monoclinic SrYAlTe4 (space group P2/m) by ML-HSE06+D3 => predicted bandgap energy 1.21 eV
monoclinic C5H4N2O5Pb (space group P2_1/c) by ML-HSE06 => predicted bandgap energy 4.00 eV
C5H5CaCl3N4 (space group P21/c) by ML-HSE06 => predicted bandgap energy 5.18 eV
tetragonal Ca2ZrO3 (space group I4/mmm) by ML-HSE06 => predicted bandgap energy 0.00 eV
orthorhombic Li3Tl3Se2SO3 (space group Pca2_1) by ML-HSE06 => predicted bandgap energy 0.95 eV
monoclinic K7Rb2In2Bi5 (space group C2/c) by ML-HSE06 => predicted bandgap energy 0.71 eV
Na3Sr3GaP4 (space group P63mc) by ML-G0W0 with spin-orbit coupling => predicted bandgap energy 1.77 eV
tetragonal BaSr3Cr8Se8O44 (space group P4/nmm) by ML-HSE06 => predicted bandgap energy 2.90 eV
monoclinic Rb3Ca2BiS6 (space group C2/m) by ML-HSE06 => predicted bandgap energy 1.61 eV
monoclinic C8H16N2O4 (space group P2_1) by ML-HSE06 => predicted bandgap energy 6.44 eV
Ag2InAlTe4 (space group I-4) by ML-G0W0 with spin-orbit coupling => predicted bandgap energy 1.43 eV
monoclinic K4MgP14 (space group C2/c) by ML-HSE06 => predicted bandgap energy 2.81 eV
ScAl2VAg4I4 (space group C2) by ML-HSE06 => predicted bandgap energy 0.55 eV
monoclinic MgGaGeN3 (space group P2_1) by ML-HSE06 => predicted bandgap energy 3.85 eV
Ag2ZnGeS2Se2 (space group Cm) by ML-HSE06 => predicted bandgap energy 1.00 eV
trigonal LuGeTe3 (space group P-31c) by ML-HSE06+D3 => predicted bandgap energy 1.29 eV
triclinic Cu11Nb6O26 (space group P-1) by ML-HSE06 => predicted bandgap energy 3.19 eV
monoclinic Sc2Se3O12 (space group P2_1) by ML-HSE06 => predicted bandgap energy 6.01 eV
monoclinic Ho2MgHfO6 (space group P2_1/c) by ML-HSE06 (remark: 4f levels left out) => predicted bandgap energy 6.63 eV
hexagonal KSmO2 (space group P6_3/mmc) by ML-HSE06 (remark: 4f levels left out) => predicted bandgap energy 5.34 eV
cubic Na3Mo4O12 (space group Im-3) by ML-HSE06 => predicted bandgap energy 0.00 eV
monoclinic Cs3TlIn2I6 (space group C2/m) by ML-HSE06 => predicted bandgap energy 3.15 eV
cubic Ni3HgN (space group Pm-3m) by ML-HSE06 => predicted bandgap energy 0.00 eV
triclinic Mn8Au2S (space group P-1) by ML-HSE06 => predicted bandgap energy 0.00 eV
triclinic BaCaAgSi (space group P-1) by ML-HSE06 => predicted bandgap energy 0.00 eV
monoclinic Ca(OH)Br (space group C2/m) by ML-HSE06 => predicted bandgap energy 5.86 eV
cubic Gd2Te2O7 (space group Fd-3m) by ML-HSE06 => predicted bandgap energy 1.78 eV
triclinic Lu7TaW12O48 (space group P1) by ML-HSE06 => predicted bandgap energy 1.18 eV
monoclinic LaY2MnW3N6O7 (space group Cc) by ML-HSE06 => predicted bandgap energy 1.90 eV
tetragonal AlC2P (space group P-4m2) by ML-HSE06 => predicted bandgap energy 1.89 eV
orthorhombic Nb2WO8 (space group Pmmn) by ML-HSE06 => predicted bandgap energy 3.08 eV
tetragonal Zn16Sr15Sb32Te (space group P-4) by ML-HSEsol => predicted bandgap energy 0.21 eV